Estimates for ideal, clean interfaces

trigonal Ti₆O(101̄0)/orthorhombic AlGaN₂(110) [wurtzite (10-10)] interface; ML-estimated r²SCAN+rVV10 (remark: this method failed a lab check: work of separation); work of separation 3.38 J/m²
monoclinic TaON(100)/rhombohedral GaF₃(011̄2) interface; ML-estimated r²SCAN+rVV10; work of separation 1.72 J/m²
cubic Ni(100)/cubic Na₂S(110) interface; ML-estimated r²SCAN+rVV10 (remark: this method failed a lab check: work of separation); work of separation 1.36 J/m²
tetragonal TiAl(001)/cubic AlP(100) interface; ML-estimated r²SCAN+rVV10 (remark: this method failed a lab check: work of separation); work of separation 3.89 J/m²
P4/mbm V3B2(100) on Pnma CsPbBr3(010); ML-estimated r²SCAN+rVV10 (remark: this method failed a lab check: work of separation); work of separation 1.86 J/m²
cubic LaMg₂(100)/cubic Co₂FeAl(100) interface; ML-estimated r²SCAN+rVV10; work of separation 3.14 J/m²
hexagonal NbSe₂(0001)/monoclinic Ba₂TiO₄(010) interface; ML-estimated r²SCAN+rVV10 (remark: this method failed a lab check: work of separation); work of separation 0.49 J/m²
I4/mmm La2BiO2(103) on P63/mmc Ta2AlC(0001); ML-estimated r²SCAN+rVV10; work of separation 2.35 J/m²
cubic Nb₃Ge(110)/cubic Ta(110) interface; ML-estimated r²SCAN+rVV10; work of separation 4.29 J/m²
cubic TmAu(110)/cubic Pd₃Sn(110) interface; ML-estimated r²SCAN+rVV10; work of separation 3.32 J/m²
hexagonal CdSe(101̄0)/cubic CdS(111)A interface; ML-estimated r²SCAN+rVV10; work of separation 0.67 J/m²
cubic Mo₃Ga(111)/tetragonal ZnP₂(001) interface; ML-estimated r²SCAN+rVV10 (remark: this method failed a lab check: work of separation); work of separation 2.67 J/m²
Pnna GeAsSe(001) on Fm-3m CdO(100); ML-estimated r²SCAN+rVV10; work of separation 0.4 J/m²
C2/m Hf2Te(001) on R-3m MoB2(01-12); ML-estimated r²SCAN+rVV10; work of separation 2.09 J/m²
hexagonal Nb₃S₄(101̄0)/tetragonal Sn(101) interface; ML-estimated r²SCAN+rVV10; work of separation 1.45 J/m²
P-6m2 WC(10-10) on I41/amd ThCl4(001); ML-estimated r²SCAN+rVV10 (remark: this method failed a lab check: work of separation); work of separation 0.39 J/m²
cubic TbMg(100)/cubic YSe(100) interface; ML-estimated r²SCAN+rVV10; work of separation 1.44 J/m²
hexagonal WS₂(0001)/rhombohedral PrAlO₃(0001) interface; ML-estimated r²SCAN+rVV10; work of separation 0.44 J/m²
tetragonal NiF₂(100)/tetragonal MgTa₂O₆(100) interface; ML-estimated r²SCAN+rVV10; work of separation 2.34 J/m²
Ag(001) in contact with B-type pentoxide-type Ta₂O₅(111); ML-estimated r²SCAN+rVV10 (remark: this method failed a lab check: a work of adhesion's change between two substrates); work of separation 0.61 J/m²
hexagonal ZrTe(112̄0)/tetragonal Nb₅Ge₃(110) interface; ML-estimated r²SCAN+rVV10; work of separation 2.35 J/m²
P63/mmc PtSn(10-10) on C2/c Ta2O5(110); ML-estimated r²SCAN+rVV10 (remark: this method failed a lab check: work of separation); work of separation 1.06 J/m²
Pbcn FeAl3Si2(100) on Fm-3m NdTe(100); ML-estimated r²SCAN+rVV10; work of separation 1.32 J/m²
P-3m1 PtSe2(0001) on Pm-3m MgAu(110); ML-estimated r²SCAN+rVV10; work of separation 0.85 J/m²